Machine-learning estimates, not calculations

CsCl-type SmRh(111) grown on rhombohedral PdCoO2(01-12) by surrogate r2SCAN+rVV10 -> ideal work of separation 3.12 J/m2
Ag(001) on TiAl-ended Ti3AlN(111) (antiperovskite structure) by surrogate r2SCAN+rVV10 (remark: this method has passed no lab check, and failed one on pairs that react) -> ideal work of separation 2.76 J/m2
P4/mmm MnIr(110) on R-3m RbTmS2(10-11) by surrogate r2SCAN+rVV10 (remark: this method failed a lab check: work of separation) -> ideal work of separation 1.23 J/m2
rhombohedral SnSb2Te4(0001) grown on hexagonal CdSe(0001)A by surrogate r2SCAN+rVV10 -> ideal work of separation 0.2 J/m2
Cmcm Y3Ge4(001) on Cmcm ZrGe2(010) by surrogate r2SCAN+rVV10 -> ideal work of separation 2.13 J/m2
zircon-type YVO4(110) grown on rhombohedral Tl2O(0001) by surrogate r2SCAN+rVV10 -> ideal work of separation 0.35 J/m2
L12 VRh3(100) grown on cubic LaNi2(100) by surrogate r2SCAN+rVV10 -> ideal work of separation 4.16 J/m2
cubic ScSb(100) grown on hexagonal Zr(10-11) by surrogate r2SCAN+rVV10 -> ideal work of separation 2.52 J/m2